Estimates, from a fitted model

ML-estimated melting temperature [kelvins]
KEuO2 = 1907
TbRb₃F₆ = 1274
AlH9C3 = 304
SnMn [Pm-3m] = 1135
SrAs₂O₄ = 1012
CuIr₂ = 1839
Fe₂Yb = 1359
bromine(I) chloride = 219
SnNi₂Y = 1555
Cd₂Ca = 972
SeCl2 = 349
iron triiodide = 619
ZnGa2GeSe6 = 1155
OTl [Pm-3m] = 1012
RbSrI3 = 840
LiAs7 = 735
K6Nd2GdI15 = 846
Tl₉SbS₆ = 707
trichlorine nitride = 192
Pt0.27Re0.73 = 2736
Ag₂SnAs₂S₆ = 760
Cr2CO4 [Fddd] = 1721
Fe₃Al₆Te₁₃Se₂ = 1094
Fe₂Pr = 1292